Estimated by a model fitted to DFT

monoclinic HfO2 (space group P21/c), interstitial Cu next to interstitial Na by ML-estimated HSE06 (remark: shallow levels aren't counted) -> transition level above valence band (+3/+2) 2.12 eV